1L-PdSe2 in contact with RhTe2
functional: ML-r2SCAN+rVV10 with HSE06 band edges
remark: this method failed a lab check
Schottky barrier Φ_n: 1.22 eV

palmierite (K2Pb(SO4)2), In substitutional on Pb
functional: ML-hybrid DFT (HSE06)
remark: further charges may be stable
acceptor level (0/-) above E_v: 3.03 eV

CuBTe2 (space group Pna21)
functional: ML-hybrid DFT (HSE06)
static k value: 9.8

NaSbO2F2 (space group R3)
functional: ML-DFT (r2SCAN)
remark: without LO-TO splitting
ω_max(Γ): 773 cm⁻¹

Ba2Ag2S3 (barium silver sulfide) (space group C2/m)
functional: ML-r2SCAN and r2SCAN+rVV10
static k value: 13.6

β-CaB4O7, N substitutional on O
functional: ML-hybrid DFT (HSE06)
remark: further charges may be stable
acceptor level (0/-) above E_v: 2.32 eV

cubic LaMg3(100) grown on orthorhombic Mo2C(111)
functional: ML-r2SCAN+rVV10
remark: this method failed a lab check
work of separation W_sep: 3.19 J/m2

HoTe2 (holmium telluride) (space group Pnnm), single Ho ↔ Te site swap, charge: 0
functional: ML-r2SCAN+rVV10
swap energy ΔE_swap for two nearby atoms: 3.74 eV

Cs4CuP2Cl12 (space group C2/m)
functional: ML-r2SCAN+rVV10
effective mass of electrons: 4.8 m0

KBiO2 (space group C2/c), (100) surface
functional: ML-DFT (r2SCAN)
valence band maximum below the vacuum level: 4.20 eV

a-Si0.58Al0.42O0.95N0.56
functional: ML-r2SCAN+rVV10
remark: a learned potential made the glass
E_form: -2.28 eV/atom

largely disordered HfTa/a-HfO2 gate stack, with 2 O/nm² at the interface
functional: ML-DFT (r2SCAN)
remark: a learned potential made the glass
work of separation with slabs frozen at the interface geometry: 3.80 J/m2

KZr2O2N (space group P-6m2)
functional: ML-DFT (r2SCAN)
compression modulus: 145 GPa

Cr4GeSe8 (space group R-3m)
functional: ML-DFT (r2SCAN)
compression modulus: 43.3 GPa

Ba10Y5Cu15O34 (barium yttrium copper oxide) (space group P-1)
functional: ML-DFT (r2SCAN)
remark: without LO-TO splitting
ω_max(Γ): 657 cm⁻¹

Cu3Au(111)/Mg2SiO4(100)
functional: ML-r2SCAN+rVV10 with HSE06 band edges
Schottky barrier Φ_n: 3.68 eV